At the ML-r2SCAN+rVV10 level, ScF3 (C2/m, No. 12) (calculated at 300 K) shows an ω at 50% κph accumulation of 90 cm-1.

According to ML-r2SCAN, MnBaNa2I6 (R3, No. 146) has a cohesive energy of the solid of 2.9 eV per atom.

At the ML-r2SCAN level, the (0001) surface plane of TiBaO3 (R-3, No. 148) shows an azimuthally averaged tensile surface stress of 0.5 N/m.

At the ML-r2SCAN+rVV10 level, Tl2Rb2Te2S (C2/m, No. 12) shows a cohesive energy of the solid of 2.8 eV per atom.